These calculated values have been blurred a little, so none is exact.

Going by approximate HSE06 + SOC, the conduction-band edge of Ge0.90625Sn0.09375 above that of GaAs for the junction between GaAs and Ge0.90625Sn0.09375 on GaAs(110) (remark: this method failed a lab check: barrier for electrons) should be -0.29 eV.
Q: What is the approximate HSE06 + SOC conduction-band edge of Al0.4375Ga0.5625P0.875Sb0.125 above that of Zn0.1875Cd0.8125S for the junction between Zn0.1875Cd0.8125S and Al0.4375Ga0.5625P0.875Sb0.125 on Ge(110) (remark: this method failed a lab check: barrier for electrons)? A: about 0.52 eV.
Question: For Al0.125Ga0.875P/AlP on AlP(001), what is the conduction-band edge of AlP above that of Al0.125Ga0.875P in approximate HSE06 + SOC? Answer: about -0.51 eV.
Turning to the junction between β-Al0.75In0.25GaO3 and β-AlGaO3 on β-Al0.75In0.25GaO3(010), the approximate dielectric-dependent hybrid + SOC conduction-band edge of β-AlGaO3 above that of β-Al0.75In0.25GaO3 amounts to about 0.5 eV.
When the junction between PbZr0.5Hf0.5O3 and LaLuO3 on PbZr0.5Hf0.5O3(001) (remark: this method failed a lab check: barrier for electrons) is treated with approximate dielectric-dependent hybrid + SOC, the conduction-band edge of LaLuO3 above that of PbZr0.5Hf0.5O3 is 2.51 eV.
Checked the approximate dielectric-dependent hybrid + SOC conduction-band edge of β-Al0.25In0.25Ga1.5O3 above that of β-AlGaO3 for β-AlGaO3/β-Al0.25In0.25Ga1.5O3 on β-Ga2O3(010) and got about -1.2 eV.
The table lists the approximate HSE06 + SOC conduction-band edge of MgS0.625Se0.375 above that of Hg0.5Mg0.5S0.8125Se0.1875 for Hg0.5Mg0.5S0.8125Se0.1875/MgS0.625Se0.375 on InP(001) as 1.56 eV.
The approximate HSE06 + SOC data give the conduction-band edge of ZnO above that of Mg0.0625Cd0.125Zn0.8125O for the junction between Mg0.0625Cd0.125Zn0.8125O and ZnO on ZnO(10−10) as 0.2 eV.
For the conduction-band edge of KTaO3 above that of La0.5Y0.5ScO3 for La0.5Y0.5ScO3/KTaO3 on La0.5Y0.5ScO3(001) (remark: this method failed a lab check: barrier for electrons), the approximate dielectric-dependent hybrid + SOC value is -2.77 eV.
System: the junction between β-Al1.25In0.25Ga0.5O3 and β-AlGaO3 on β-Al1.25In0.25Ga0.5O3(010); functional: approximate dielectric-dependent hybrid + SOC; conduction-band edge of β-AlGaO3 above that of β-Al1.25In0.25Ga0.5O3: about 0.74 eV.
Here the conduction-band edge of In0.4375Al0.5625As0.5P0.5 above that of In0.8125Ga0.1875As0.0625P0.9375 for the junction between In0.8125Ga0.1875As0.0625P0.9375 and In0.4375Al0.5625As0.5P0.5 on InP(001) is given by approximate HSE06 + SOC as 0.4 eV.
Turning to the junction between InP and In0.375Al0.3125Ga0.3125As on InP(001), the approximate HSE06 + SOC conduction-band edge of In0.375Al0.3125Ga0.3125As above that of InP amounts to about 0.30 eV.
When GaAs0.625P0.375/Al0.875Ga0.125P on GaAs(001) is treated with approximate HSE06 + SOC, the conduction-band edge of Al0.875Ga0.125P above that of GaAs0.625P0.375 is -0.3 eV.
Using approximate HSE06 + SOC, we find that the conduction-band edge of Al0.125Ga0.875P0.6875Sb0.3125 above that of ZnS0.375Se0.3125Te0.3125 for the junction between ZnS0.375Se0.3125Te0.3125 and Al0.125Ga0.875P0.6875Sb0.3125 on GaAs(110) (remark: this method failed a lab check: barrier for electrons) is about 0.10 eV.
Question: For the junction between InAs and In0.0625Al0.9375Sb on GaSb(001), what is the conduction-band edge of In0.0625Al0.9375Sb above that of InAs in approximate HSE06 + SOC? Answer: about 1.45 eV.
According to approximate HSE06 + SOC, the conduction-band edge of In0.0625Al0.9375P above that of AlAs0.25P0.75 for the junction between AlAs0.25P0.75 and In0.0625Al0.9375P on Al0.625Ga0.375P(001) equals 0.20 eV.
Property: conduction-band edge of Si above that of Ge; system: the junction between Ge and Si on Ge(001); approximate HSE06 + SOC value: about -0.61 eV.
Approximate dielectric-dependent hybrid + SOC puts the conduction-band edge of Ba0.5Pb0.5Zr0.5Sn0.5O3 above that of BaZrO3 for the junction between BaZrO3 and Ba0.5Pb0.5Zr0.5Sn0.5O3 on BaZrO3(001) (remark: this method failed a lab check: barrier for electrons) at about -0.12 eV.
